{"compound": "Ti₂Pd₃/Ge (111) interface", "method": "ML-r²SCAN with HSE06 band edges", "remark": "this method failed a lab check", "electron barrier [eV]": 0.6}
{"compound": "ReB2 on CdS(0001)", "method": "ML-r²SCAN with HSE06 band edges", "remark": "this method failed a lab check", "electron barrier [eV]": -0.3}
{"compound": "VIr/InAlAs₂ (110) interface", "method": "ML-r²SCAN with HSE06 band edges", "remark": "this method failed a lab check", "electron barrier [eV]": 0.5}
{"compound": "NbAl₃/ZnTe (001) interface", "method": "ML-r²SCAN with HSE06 band edges", "remark": "this method failed a lab check", "electron barrier [eV]": 1.0}
{"compound": "NbH₂/Ga₂AsP (001) interface", "method": "ML-r²SCAN with HSE06 band edges", "remark": "this method failed a lab check", "electron barrier [eV]": 1.0}
{"compound": "Ni₅Ga₃/Si (110) interface, with segregated F", "method": "ML-r²SCAN with HSE06 band edges", "remark": "this method failed a lab check", "electron barrier [eV]": 0.5}
{"compound": "Zr2Ag on BeTe(110)", "method": "ML-r²SCAN with HSE06 band edges", "remark": "this method failed a lab check", "electron barrier [eV]": 1.4}
{"compound": "TaGe₂/N-terminated diamond (100) interface", "method": "ML-r²SCAN with HSE06 band edges", "remark": "this method failed a lab check", "electron barrier [eV]": 3.2}
{"compound": "VNi2Ga on β-Ga2O3(-201)", "method": "ML-r²SCAN with HSE06 band edges", "remark": "this method failed a lab check", "electron barrier [eV]": 0.2}
{"compound": "RhSi/H-terminated diamond (111) interface", "method": "ML-r²SCAN with HSE06 band edges", "remark": "this method failed a lab check", "electron barrier [eV]": 4.8}
{"compound": "YZn₃/β-Ga₂O₃ (001) interface", "method": "ML-r²SCAN with HSE06 band edges", "remark": "this method failed a lab check", "electron barrier [eV]": -0.1}
{"compound": "Zr₂Ag/O-terminated diamond (110) interface", "method": "ML-r²SCAN with HSE06 band edges", "remark": "this method failed a lab check", "electron barrier [eV]": 3.3}
{"compound": "YNi on ZnTe(110)", "method": "ML-r²SCAN with HSE06 band edges", "remark": "this method failed a lab check", "electron barrier [eV]": 0.7}
{"compound": "Re/3C-SiC (100) interface", "method": "ML-r²SCAN with HSE06 band edges", "remark": "this method failed a lab check", "electron barrier [eV]": 0.6}
{"compound": "Nb₄N₅/InGaP₂ (001) interface", "method": "ML-r²SCAN with HSE06 band edges", "remark": "this method failed a lab check", "electron barrier [eV]": 0.9}
{"compound": "YPd₃/F-terminated diamond (100) interface", "method": "ML-r²SCAN with HSE06 band edges", "remark": "this method failed a lab check", "electron barrier [eV]": 0.7}